Task: estimate the ML model of the study of adsorption in HSE06+D4 (starting from r2SCAN's structures) result for a (112̄0)-oriented ScGeH₃CO₃ surface in R3̄, #148.
Answer: adsorption energy of H by HSE06+D4 0.27 eV

Q: What does ML-RPBE give for a (022̄1)-oriented Zr₅Mn₄Ga surface in R3̄m, #166?
A: The adsorption energy of H by RPBE is -0.80 eV.

Q: What does ML-r²SCAN give for a (100)-oriented Zr₂Nb₂C₃ surface in C2/m, #12?
A: The adsorption energy of OH by r2SCAN is -2.68 eV.

Q: What does ML-r²SCAN give for a (001)-oriented Mn₃Cu surface in P4/nmm, #129?
A: The adsorption energy of Cl by r2SCAN is -1.90 eV.

Task: estimate the ML-RPBE result for a (001)-oriented MnNbSe₄ surface in P2/m, #10.
Answer: adsorption energy of H by RPBE 0.51 eV

Q: What does ML-RPBE give for the (10-10) surface of NbGa3B2 in P-3m1?
A: The adsorption energy of N by RPBE is -0.20 eV.

Q: What does an ML model of the study of adsorption in HSE06+D4 (starting from r2SCAN's structures) give for the (11-1) surface of Al2Si3Ni4O13 in C2/m?
A: The adsorption energy of OH by HSE06+D4 is 0.84 eV.

Task: estimate the ML-r²SCAN result for the (10-10) surface of MnAs in P63/mmc.
Answer: adsorption energy of H by r2SCAN -0.12 eV

Q: What does ML-RPBE give for a (101̄7)-oriented Na₃Au₃Bi₂ surface in R3̄m, #166?
A: The adsorption energy of N by RPBE is 1.74 eV.

Q: What does an ML model of the study of adsorption in HSE06+D4 (starting from r2SCAN+rVV10's structures) give for the (101) surface of LiPS3 in P42/mnm?
A: The adsorption energy of H by HSE06+D4 is 0.94 eV.

Q: What does ML-RPBE give for a (111)-oriented AmGe surface in Fm3̄m, #225?
A: The adsorption energy of H by RPBE is -0.32 eV.

Q: What does ML-r²SCAN give for a (110)-oriented NbCoSb surface in F4̄3m, #216?
A: The adsorption energy of Cl by r2SCAN is -2.19 eV.

Q: What does an ML model of the study of adsorption in HSE06+D4 (starting from r2SCAN+rVV10's structures) give for the (013) surface of Co2Ge in Pnma?
A: The adsorption energy of H by HSE06+D4 is -0.80 eV.

Q: What does an ML model of the study of adsorption in HSE06 (starting from r2SCAN's structures) give for the (100) surface of Rb2NpSnSe4 in P2/m?
A: The adsorption energy of S by HSE06 is 0.23 eV.

Task: estimate the ML-RPBE result for the (10-11) surface of Rh3S8 in R-3.
Answer: adsorption energy of CH3 by RPBE 0.65 eV

Task: estimate the ML-r²SCAN result for a (011̄2)-oriented CoPtO₂ surface in R3̄m, #166.
Answer: adsorption energy of NH3 by r2SCAN -1.39 eV